Estimates for ideal, clean interfaces

Fm-3m Pt(111)/R-3m GaGeTe(0001); ML-r2SCAN+rVV10 (remark: this method failed a lab check: work of separation); ideal work of separation: 1.1 J m-2
Pm-3m NiAl(110)/Ibam SiSe2(010); ML-r2SCAN+rVV10 (remark: this method failed a lab check: work of separation); ideal work of separation: 0.3 J m-2
P4/mmm MnGa(001)/P4/mmm Ba2Nb5O9(001); ML-r2SCAN+rVV10; ideal work of separation: 1.8 J m-2
Pm-3m TmAu(100)/P63/mmc Be(0001); ML-r2SCAN+rVV10; ideal work of separation: 2.9 J m-2
Fm-3m YSb(100)/P212121 BaGeO3(001); ML-r2SCAN+rVV10 (remark: this method failed a lab check: work of separation); ideal work of separation: 1 J m-2
Fm-3m CoSi2(111)/P63/mmc Li3As(0001); ML-r2SCAN+rVV10 (remark: this method failed a lab check: work of separation); ideal work of separation: 0.9 J m-2
P63/mmc Cd(10-10) on Fddd RuAl2(111); ML-r2SCAN+rVV10 (remark: this method failed a lab check: work of separation); ideal work of separation: 1.9 J m-2
Cmcm HfGe2(010) on P63/mmc Nb4AlC3(0001); ML-r2SCAN+rVV10; ideal work of separation: 4.3 J m-2
Pm-3n Nb3Sn(100)/Fm-3m DyH2(110); ML-r2SCAN+rVV10; ideal work of separation: 2.3 J m-2
Im-3m Nb(100) on R-3m HgIn(01-12); ML-r2SCAN+rVV10; ideal work of separation: 2.6 J m-2
I4/m Ta4N5(001)/P-31m CdAs2O6(10-12); ML-r2SCAN+rVV10 (remark: this method failed a lab check: work of separation); ideal work of separation: 2.4 J m-2
I4/mmm Pa(110) on P63/mcm Hf5Al3N(0001); ML-r2SCAN+rVV10; ideal work of separation: 4 J m-2
Cmcm CaAg(010) on P-6m2 InSe(0001); ML-r2SCAN+rVV10 (remark: this method failed a lab check: work of separation); ideal work of separation: 0.8 J m-2
Pm-3n Nb3Ge(110)/F-43m ZnS(110); ML-r2SCAN+rVV10 (remark: this method failed a lab check: work of separation); ideal work of separation: 2.5 J m-2
Pbcn W2C(111)/P4/nmm TaMoN(001); ML-r2SCAN+rVV10; ideal work of separation: 3 J m-2
C2/m BaBiO3(10-1)/R-3m B6As(10-11); ML-r2SCAN+rVV10; ideal work of separation: 3.4 J m-2
I41md TaAs(101)/R-3m CaCN2(11-20); ML-r2SCAN+rVV10 (remark: this method failed a lab check: work of separation); ideal work of separation: 0.8 J m-2
Immm V3B4(110) on Cmce Ba2PdF6(100); ML-r2SCAN+rVV10 (remark: this method failed a lab check: work of separation); ideal work of separation: 1.5 J m-2
Pm-3m HoHg(111)/P63/mmc Nb4AlC3(0001); ML-r2SCAN+rVV10; ideal work of separation: 3.2 J m-2
Fm-3m Ag(100)/C2/m Pt3Si(110); ML-r2SCAN+rVV10; ideal work of separation: 2.7 J m-2
In(101)/TaC(110) (rock salt type); ML-r2SCAN+rVV10 (remark: this method has passed no lab check, and failed one on pairs that react); ideal work of separation: 2.5 J m-2
P-3m1 PtTe2(0001) on P-6m2 TaN(10-10); ML-r2SCAN+rVV10; ideal work of separation: 0.6 J m-2
I4/mcm Nb5Ge3(110)/P42/nmc HfO2(100); ML-r2SCAN+rVV10 (remark: this method failed a lab check: work of separation); ideal work of separation: 2.2 J m-2
CuPd(110)/Ca-terminated CaTiO3(010) (orthorhombic perovskite type); ML-r2SCAN+rVV10 (remark: this method failed a lab check: a work of adhesion's change between two substrates); ideal work of separation: 1.1 J m-2